Q: What does ML-DFT-r2SCAN give for a (0 0 1)-oriented surface of CN11Na3Sr (space group No. 4)?
A: The surface energy per unit area is 0.31 J/m^2.

Task: estimate the ML-DFT-r2SCAN result for a (1 1 1)-oriented surface of BiGa2O6Sc (space group No. 225).
Answer: surface energy per unit area 0.81 J/m^2

Task: estimate the ML-DFT-r2SCAN result for the (20-1) surface of Ba2Cd2P3 (space group C2/m).
Answer: surface energy per unit area 0.59 J/m^2

Q: What does ML-DFT-r2SCAN give for a (1 1 0)-oriented surface of As2Cr3Mn2Te4Ti4 (space group No. 87)?
A: The surface energy per unit area is 0.54 J/m^2.

Q: What does ML-DFT-r2SCAN give for the (110) surface of Mg4PdSn3 (space group P4/mmm)?
A: The surface energy per unit area is 0.59 J/m^2.

Task: estimate the ML-DFT-r2SCAN result for the (114) surface of Mg5OS4 (space group I4/mmm).
Answer: surface energy per unit area 0.62 J/m^2

Q: What does ML-r2SCAN+rVV10 give for a (1 3 1)-oriented surface of F14NS2ScSi (space group No. 42)?
A: The surface energy per unit area is 0.17 J/m^2.

Task: estimate the ML-DFT-r2SCAN result for a (0001)-oriented surface of Al4Co2La2Zn3 (space group No. 156).
Answer: surface energy per unit area 1.17 J/m^2